{"compound": "interface of Zn0.5625Mg0.4375Se0.9375Te0.0625 with GaAsP (P content 75%) (substrate: InP(001))", "method": "ML-HSE06 with spin–orbit coupling", "remark": "this method failed a lab check", "conduction band offset (GaAs0.25P0.75 relative to Zn0.5625Mg0.4375Se0.9375Te0.0625) [eV]": -0.31}